Calculated results with some random noise added

approximate HSE06 gives a zirconium atom occupying a hafnium site beside lanthanum substituting for hafnium in monoclinic HfO2 (remark: the host may rearrange around La_Hf(+2)) an association energy for La_Hf(+2) + Zr_Hf(0) → La_Hf–Zr_Hf(+2) of 0.17 eV. approximate HSE06 gives the Si_Ga substitutional defect next to the Al_Ga substitutional defect in wurtzite GaN a binding energy with pair and constituents neutral of -0.27 eV. approximate HSE06 gives the Y_Al-V_Al pair in wurtzite AlN (remark: Y_Al–v_Al can rearrange into a lower defect; v_Al can rearrange into a lower defect) a complex binding energy for total charge -1 of 0.42 eV. approximate HSE06 predicts that a single W atom replacing Hf paired with one Sc atom in place of a host Hf atom at nearest-neighbour distance in Hf0.5Zr0.5O2 in hafnia's polar orthorhombic form, with Hf and Zr in alternate (001) planes (remark: some electrons of Sc_Hf–W_Hf(-4) may be the host's own; some electrons of W_Hf(-3) may be the host's own) has a pair binding energy at total charge -4 of -0.18 eV.